Approximate values from a learned model for possibly hypothetical materials (not simulated directly):

Calculations on AgIBr2 (C2/m) with ML-r2SCAN+rVV10 yield a hole effective mass m_h* of 0.93 m_0.